Estimated by a model fitted to DFT

Crystal, Space group, Case, Theory, Binding energy with pair and constituents neutral [eV]
monoclinic HfO2, P21/c, nearest-neighbour configuration of substitutional C on the O site and Cu substituting for Hf, ML-estimated HSE06, 7.08